Estimates, from a fitted model

# ML-estimated linear thermal expansion coefficient [10⁻⁶/K]; ML-estimated highest phonon frequency [cm⁻¹]; ML-estimated room-temperature thermal conductivity [W/(cm K)]
RbSr(NH2)3 [C2/c] | 21.7 3400 0.0186
CuNiS2 | 10.1 370 0.074
Mg3.49Y0.01Sb1.92Si0.08 | 21.7 270 0.0173
Rh5Ge3 | 12.1 290 0.070
Cr2TiGaC2 [P6_3/mmc] | 10.6 690 0.105
HfY0.05N1.15 | 7.0 590 0.334
CoMoN2 | 7.8 730 0.327
Y4MgRh | 12.8 230 0.0107
Ba2Mg2Fe12S22 | 13.0 420 0.0275
HoGeSb | 12.9 200 0.125
Fe15Ag3S28Si2 | 12.7 490 0.0252
Ni0.23Fe0.77O | 11.9 480 0.064
Zn2SiS4 | 8.6 540 0.0313
W0.08Mo0.92Si2.067 | 8.1 450 0.268
Y0.69Zr0.31Si3 | 11.1 430 0.158
Na2NiS2 [Immm] | 26.0 380 0.0241
KLuF4 | 18.7 450 0.0298
ZrSeO | 8.3 540 0.0491
ZnGeO3 [R-3] | 8.2 710 0.075
TiSiO4 | 4.9 1000 0.061
Na0.99Fe0.1Ni0.9O2 | 12.8 590 0.054
Ca4BiB3O10 | 9.6 1300 0.0172
SrNi3Ag | 14.7 260 0.264
La0.864Eu0.096FeO3 | 10.1 660 0.0447
Zn0.03Cd0.97GeAs2 [I-42d] | 6.5 270 0.0441
Ca2MnP2 [Cmc21] | 13.4 350 0.0320
OGe | 15.5 570 0.064
Ti0.98W0.02 | 8.3 230 0.203
Ca0.6CrFeCoNi0.4 | 13.9 320 0.125
In0.9Al0.1S | 14.0 390 0.0194
ScBr3 | 23.6 280 0.0170
VNb2O7 | 2.0 970 0.0225